Approximate values from a learned model for possibly hypothetical materials (not first-principles results)

| Crystal | Space group | Theory | Remark | Result |
|---|---|---|---|---|
| non-crystalline P26.6Li4.7O68.8 | - | ML-r2SCAN+rVV10 | a learned potential made the glass | density 2.55 g/cm3 |
| ML arsenene in contact with 1T-TaSe2 | - | ML-r2SCAN+rVV10 with HSE06 band edges | this method failed a lab check | φBn 1.26 eV |
| LiCo6Ge6 | P6/mmm | ML-r2SCAN+rVV10 | - | plasma frequency 3.32 eV |
| SrMgIn2SiO7(0001) surface | P6_3 | ML-r²SCAN | - | IP 4.75 eV |